Machine-learning estimates, not calculations

Cmcm TiSi2(010) on R-3m CdCN2(01-12) was studied in ML-r2SCAN+rVV10 (remark: this method failed a lab check: work of separation), where its work of separation equals 1.7 J/m².
dicobalt boride (101) (I4/mcm) with a tantalum nitride (10-11) (P-6m2) overlayer was studied in ML-r2SCAN+rVV10, where its work of separation equals 4.4 J/m².
Within ML-r2SCAN+rVV10, selenium dioxide (100) (P4<sub>2</sub>/mbc) with a nickel germanide (001) (Pnma) overlayer (remark: this method failed a lab check: work of separation) is found to have a work of separation of 0.6 J/m².
Within ML-r2SCAN+rVV10, P4/mbm Ta3B2(110) on Pbam Ca2SnO4(010) (remark: this method failed a lab check: work of separation) is found to have a work of separation of 3.7 J/m².